Estimates, from a fitted model

ML-estimated shear modulus [GPa]
Y2SN2O2: 49.4
Ca2GeH2O5: 28.8
sulfur tetrachloride (C2/c, #15): 4.24
LaBeBi2ClO5: 30.2
Fe(AuF4)F: 17.0
Ca0.5Nd2Bi2S0.5O7: 37.1
B0.95Ga0.05As: 117
SrLiF3: 47.1
Co2GeLu2O7: 68
LaFe2: 25.3
K2SrMnP2O8: 33.5
Zr2Nb: 20.4
Cu10Hg2Er4S13: 30.4
Bi1.92Ru1.8Ir0.2O6.88 (Fd-3m, #227): 71
Cs2ZnV2O7: 15.5
Al(NiB)2: 98